Surrogate-model predictions

fcc Au(111)/tetragonal InGaSb<sub>2</sub>(100) [zincblende (110)] interface by ML-predicted r²SCAN+rVV10 (remark: this method failed a lab check: work of separation) => work of separation W<sub>sep</sub> 1.32 J/m2
hexagonal LiPd(0001)/cubic SrTl(111) interface by ML-predicted r²SCAN+rVV10 => work of separation W<sub>sep</sub> 2.11 J/m2
tetragonal MoO<sub>2</sub>(001)/β-W(110) interface by ML-predicted r²SCAN+rVV10 => work of separation W<sub>sep</sub> 3.52 J/m2
anti-ThCr2Si2-type Gd<sub>2</sub>BiO<sub>2</sub>(101)/cubic Xe(111) interface by ML-predicted r²SCAN+rVV10 (remark: this method failed a lab check: work of separation) => work of separation W<sub>sep</sub> 0.2 J/m2
fcc Cu(100)/CsCl-type NdHg(110) interface by ML-predicted r²SCAN+rVV10 => work of separation W<sub>sep</sub> 2.39 J/m2
hexagonal Pd<sub>2</sub>Si(10-10)/hexagonal C(0001) interface by ML-predicted r²SCAN+rVV10 => work of separation W<sub>sep</sub> 0.48 J/m2
P-3m1 MgI2(0001) on R-3m Bi2GeTe4(0001) by ML-predicted r²SCAN+rVV10 => work of separation W<sub>sep</sub> 0.21 J/m2
cubic TbHg(111)/hexagonal C(0001) interface by ML-predicted r²SCAN+rVV10 => work of separation W<sub>sep</sub> 0.95 J/m2